Ba₂NiB₆O₁₂ (space group R3) / ML-r2SCAN+U (remark: without LO-TO splitting) / highest zone-center phonon frequency: 1506 cm⁻¹
interface of Al₀.₅Ga₀.₅As₀.₆₂₅P₀.₃₇₅ with InAlAs (In content 75%), coherently strained to (001)-oriented InP / ML-HSE06 with spin–orbit coupling (remark: this method failed a lab check) / hole barrier from the first layer into the second: -0.11 eV
interface of SiGe (Ge content 25%) with In₀.₁₈₇₅Al₀.₆₈₇₅Ga₀.₁₂₅P, coherently strained to (001)-oriented Si / ML-HSE06 with spin–orbit coupling (remark: this method failed a lab check) / electron barrier from the first layer into the second: 0.08 eV
MgBe₂Hg₂Te₂Se₃ (space group Amm2) / ML-r²SCAN / mean lattice thermal conductivity with one isotope of each element at 300 K by the Boltzmann equation in r2SCAN: 1.43 W/(m K)